crystal  space group  case  method  result
manganese  I-43m, No. 217  dilute-limit Ga incorporation  ML-DFT (r2SCAN)  heat of solution from its element -0.76 eV
Al2Cu2Sb2S3O5(001) surface  P1, No. 1  from the bulk band edges  ML-DFT (r2SCAN)  ionization energy 5.26 eV